amorphous Fe0.71H0.29 (density 2.624 g/cm³) was studied in ML-r²SCAN+rVV10 (remark: a learned potential made the glass), where its formation energy equals 0.30 eV per atom.

amorphous Ge–S (25 at.% Ge and 75 at.% S) was studied in ML-r²SCAN+rVV10 (remark: a learned potential made the glass), where its formation energy equals -0.19 eV per atom.

amorphous Si0.79Ca0.11Y0.1O1.84 was studied in ML-r²SCAN+rVV10 (remark: a learned potential made the glass), where its formation energy equals -3.10 eV per atom.

Within ML-r²SCAN+rVV10, amorphous silicon calcium boron oxynitride (Ca/(Si+Ca+B) = 0.11, B/(Si+Ca+B) = 0.09, N/(N+O) = 0.1) (remark: a learned potential made the glass) is found to have a formation energy of -2.75 eV per atom.

Within ML-r²SCAN+rVV10, amorphous Sr56Si44 oxynitride with 37% N (remark: a learned potential made the glass) is found to have a formation energy of -2.46 eV per atom.

amorphous silicon-carbon-hydrogen (25 at.% Si, 41 at.% C and 34 at.% H, density 1.783 g/cm³) was studied in ML-r²SCAN+rVV10 (remark: a learned potential made the glass), where its formation energy equals 0.09 eV per atom.

Within ML-r²SCAN+rVV10, amorphous Si81N13Ca6 oxynitride with 75% N (remark: a learned potential made the glass) is found to have a formation energy of -1.40 eV per atom.

amorphous Ti0.53B0.24La0.23O1.77 was studied in ML-r²SCAN+rVV10 (remark: a learned potential made the glass), where its formation energy equals -3.28 eV per atom.